Estimates for ideal, clean interfaces

crystal; theory; remark; work of separation [J/m²]
BaSnO₃(100) on YPO₄(110); surrogate r2SCAN+rVV10; -; 1.19
R-3m GeSb2Te4(0001) on P-3m1 SrMg2As2(0001); surrogate r2SCAN+rVV10; -; 0.54
Ta₃Al₂C(110) on InGaAs₂(100) [zincblende (110)]; surrogate r2SCAN+rVV10; this method failed a lab check: work of separation; 2.18
Pd₄S(100) on MgPd(110); surrogate r2SCAN+rVV10; -; 3.19
Mg(0001) on MoSi₂(101); surrogate r2SCAN+rVV10; -; 2.22
Pnma LaGaO3(110) on Pnna SnWO4(010); surrogate r2SCAN+rVV10; -; 0.93
Pm-3m CoGa(110) on Fm-3m Co2MnSi(211); surrogate r2SCAN+rVV10; -; 3.67
Ti₆Ge₅(011) on NiB(110); surrogate r2SCAN+rVV10; -; 3.91
TaRu(101) on Mg₂Ge(110); surrogate r2SCAN+rVV10; this method failed a lab check: work of separation; 3
CaBr₂(010) on RbI(110); surrogate r2SCAN+rVV10; -; 0.22
Ir(111) on TaB(101) (CrB structure); surrogate r2SCAN+rVV10; this method has passed no lab check, and failed one on pairs that react; 5.15
P4/mmm TaRu(111) on Pm-3m BaZrO3(100); surrogate r2SCAN+rVV10; this method failed a lab check: work of separation; 2.55
Hf₃AlN(010) on Sc₂Si₂O₇(010); surrogate r2SCAN+rVV10; this method failed a lab check: work of separation; 2.06
Be(0001) on Pt₃Ge(101); surrogate r2SCAN+rVV10; -; 3.47
Mo(100) on rhombohedral GeTe(112̄0); surrogate r2SCAN+rVV10; this method failed a lab check: work of separation; 3.24
P42/mnm TiO2(100) on P63mc ZnO(10-10); surrogate r2SCAN+rVV10; -; 0.84
hexagonal CdSe(112̄0) on Ta₃I₇(001); surrogate r2SCAN+rVV10; -; 0.17
P63/mmc Nb2AlC(0001) on P42/mnm RuO2(101); surrogate r2SCAN+rVV10; -; 5.26
Pnma Ir2Si(010) on Fd-3m ZrMo2(100); surrogate r2SCAN+rVV10; -; 4.74
UO₃(100) on Ge(110); surrogate r2SCAN+rVV10; -; 1.03
Fm-3m ThGe(100) on Pm-3m Sc3InN(100); surrogate r2SCAN+rVV10; -; 3.04
LaRu₂(100) on hexagonal La(0001); surrogate r2SCAN+rVV10; -; 2.94
AlInP₂(100) [zincblende (110)] on Bi₂GeO₅(100); surrogate r2SCAN+rVV10; -; 1.77
PtO₂(100) on c-BN(110); surrogate r2SCAN+rVV10; -; 1.38